Estimates, from a fitted model

Columns: ML-estimated band gap [eV]; ML-estimated static relative permittivity; ML-estimated thermal conductivity k [W/(m K)]; ML-estimated modulus of compression [GPa]; ML-estimated enthalpy of formation [eV/atom]
Si₀.₈₆Sn₀.₁₄: 0.8 13 21.3 87 0.01
Sc₀.₂Bi₁.₈S₃: 1.1 73 0.67 42.5 -0.48
GaMgTbS₄: 3.0 11 1.73 62 -1.64
Fe2Se2.99S0.01O12: 2.4 10 3.96 47.0 -1.01
In₂Sb₅: 0.34 39 8.1 38.4 -0.08
Tl₂GeIn₂Se₆: 1.9 17 0.444 23.3 -0.51
DyFeO₂.₄S₀.₆: 1.4 17 2.76 132 -2.57
AgAlS₂O₈: 5.7 7.5 1.94 58 -1.82
Cs₄SiP₄Se₁₂: 2.2 8.0 0.54 12.7 -0.75
H5C6TeBr: 2.2 4.3 2.38 10.3 0.09
La₀.₇Y₀.₃N₅Si₃: 4.7 14 6.2 174 -1.45
Hg₃ZnTe₂Br₄: 2.3 13 0.349 20.5 -0.61
GeAg₃Ga₃Se₈: 1.9 10 0.54 42.3 -0.49
Cd₀.₂Be₀.₈Se: 3.6 8 6.5 79 -0.86
Y₄Cu₂Sr₂O₁₀: 2.3 16 2.77 133 -3.08
Cs₀.₇₂Rb₀.₂₈GaS₂: 3.7 8 1.05 23.8 -1.29